compound & symmetry & method & remark & result \\
\hline
Pd2NiIr & P4/mmm, tetragonal & ML-r2SCAN & - & E_form 0.10 eV atom⁻¹ \\
trigonal Ta2N(10-10) with a monoclinic Ni3Sn4(001) overlayer & - & ML-r²SCAN+rVV10 & this method failed a lab check & interfacial work of separation 2.95 J/m² \\